Formula & Space group & Case & Theory & Remark & Transition level above valence band (0/-1) [eV] \\
\hline
Zn5Te4Se & Imm2 & Li on Zn's site & ML-r2SCAN+rVV10 with HSE06 band edges & further charges may be stable & 0.0 \\
tetragonal silver zinc indium telluride (AgZn$_{2}$InTe$_{4}$) & I$\bar{4}$2m & substitutional vanadium on the indium site & ML-hybrid DFT (HSE06) & further charges may be stable & 1.0 \\
monoclinic Cu$_{2}$HgGeTe$_{2}$S$_{2}$ & C2 & vacant copper site (Va$_{\mathrm{Cu}}$) & ML-hybrid DFT (HSE06) & further charges may be stable & 0.0 \\
monoclinic BaCuSi$_{2}$P$_{3}$ & P2$_{1}$/m & substitutional carbon on the phosphorus site (C$_{\mathrm{P}}$) & ML-r2SCAN with HSE06 band edges & further charges may be stable & 0.1 \\
monoclinic silicon disulfide & P2$_{1}$/c & substitutional gallium on the silicon site (Ga$_{\mathrm{Si}}$) & ML-hybrid DFT (HSE06) & further charges may be stable & 0.8 \\
monoclinic rubidium calcium selenide (RbCaSe$_{3}$) & P2$_{1}$/c & vacant rubidium site (Va$_{\mathrm{Rb}}$) & ML-r2SCAN+rVV10 with HSE06 band edges & further charges may be stable & 0.5 \\
BaIn4Te7 & P4/mbm & In vacancy & ML-r2SCAN+rVV10 with HSE06 band edges & further charges may be stable & 0.5 \\
monoclinic TlCrP$_{2}$Se$_{7}$ & C2 & vacant chromium site (Va$_{\mathrm{Cr}}$) & ML-r2SCAN+rVV10 with HSE06 band edges & further charges may be stable & 0.6 \\
tetragonal barium tungstate & P4/nbm & substitutional sodium on the barium site (Na$_{\mathrm{Ba}}$) & ML-r2SCAN with HSE06 band edges & further charges may be stable & 1.3 \\
monoclinic Zn$_{2}$Si$_{2}$SbAs$_{3}$ & C2 & substitutional gallium on the zinc site (Ga$_{\mathrm{Zn}}$) & ML-r2SCAN with HSE06 band edges & further charges may be stable & 1.4 \\
BaAs2O6 & P-31m & As vacancy & ML-hybrid DFT (HSE06) & further charges may be stable & 2.8 \\
Au1 K1 O5 Y2 & P4/mbm & Ti on the K site & ML-hybrid DFT (HSE06) & further charges may be stable & 2.9 \\
monoclinic strontium tellurate & P2/c & vacant tellurium site (Va$_{\mathrm{Te}}$) & ML-hybrid DFT (HSE06) & further charges may be stable & 2.4 \\
monoclinic barium gallium oxide (Ba$_{4}$Ga$_{2}$O$_{7}$) & P2$_{1}$/c & substitutional nitrogen on the oxygen site (N$_{\mathrm{O}}$) & ML-hybrid DFT (HSE06) & further charges may be stable & 2.2 \\
tetragonal barium calcium fluoride (BaCa$_{2}$F$_{6}$) & I4/mmm & native fluorine interstitial (F$_{\mathrm{i}}$) & ML-r2SCAN with HSE06 band edges & further charges may be stable & 2.0 \\
monoclinic bismuth scandium sulfide (BiScS$_{3}$) & P2$_{1}$/m & substitutional arsenic on the sulfur site (As$_{\mathrm{S}}$) & ML-hybrid DFT (HSE06) & further charges may be stable & 0.6 \\
tetragonal BaCuSeF & P4/nmm & substitutional nickel on the copper site (Ni$_{\mathrm{Cu}}$) & ML-r2SCAN with HSE06 band edges & further charges may be stable & 1.7 \\
GeSe2 & I-42d & Al on Ge's site & ML-r2SCAN+rVV10 with HSE06 band edges & further charges may be stable & 0.4 \\
monoclinic Sr$_{2}$GeSiAs$_{4}$ & C2/c & native arsenic interstitial (As$_{\mathrm{i}}$) & ML-hybrid DFT (HSE06) & further charges may be stable & 0.6 \\
Ga4SbP3 & P63mc & Sn on Sb's site & ML-DD-RSH-CAM & further charges may be stable & 0.1 \\
hexagonal Rb$_{2}$BeSiO$_{4}$ & P6$_{3}$mc & antisite silicon on the rubidium sublattice (Si$_{\mathrm{Rb}}$) & ML-r2SCAN with HSE06 band edges & further charges may be stable & 4.7 \\
orthorhombic trilithium heptaphosphide & P2$_{1}$2$_{1}$2$_{1}$ & substitutional germanium on the phosphorus site (Ge$_{\mathrm{P}}$) & ML-r2SCAN with HSE06 band edges & further charges may be stable & 0.5 \\
In6Ga4Te25 & I-4 & Te vacancy & ML-hybrid DFT (HSE06) & further charges may be stable & 1.0 \\
trigonal BaSr$_{2}$MgSi$_{2}$O$_{8}$ & P$\bar{3}$ & vacant strontium site (Va$_{\mathrm{Sr}}$) & ML-hybrid DFT (HSE06) & further charges may be stable & 0.9 \\
rhombohedral ordered GeTe$_{0.5}$Se$_{0.5}$ & R3m & hydrogen interstitial defect (H$_{\mathrm{i}}$) & ML-r2SCAN+rVV10 with HSE06 band edges & further charges may be stable & 0.0 \\
orthorhombic scandium oxychloride & Pmmn & substitutional selenium on the chlorine site (Se$_{\mathrm{Cl}}$) & ML-r2SCAN+rVV10 with HSE06 band edges & further charges may be stable & 3.0 \\
tetragonal strontium nickel oxide (SrNi$_{2}$O$_{2}$) & I4$_{1}$/amd & antisite nickel on the strontium sublattice (Ni$_{\mathrm{Sr}}$) & ML-hybrid DFT (HSE06) & further charges may be stable & 1.3 \\
monoclinic sodium magnesium gallium telluride (NaMg$_{2}$GaTe$_{4}$) & Pc & substitutional antimony on the tellurium site (Sb$_{\mathrm{Te}}$) & ML-r2SCAN+rVV10 with HSE06 band edges & further charges may be stable & 1.1 \\
rhombohedral CdGa$_{4}$As$_{4}$Se & R3m & substitutional nitrogen on the selenium site (N$_{\mathrm{Se}}$) & ML-hybrid DFT (HSE06) & further charges may be stable & 0.0 \\
monoclinic potassium scandium sulfide (K$_{3}$ScS$_{3}$) & C2/m & vacant sulfur site (Va$_{\mathrm{S}}$) & ML-r2SCAN+rVV10 with HSE06 band edges & further charges may be stable & 3.8 \\
hexagonal beryllia & P6$_{3}$mc & substitutional nitrogen on the oxygen site (N$_{\mathrm{O}}$) & ML-hybrid DFT (HSE06) & further charges may be stable & 2.6 \\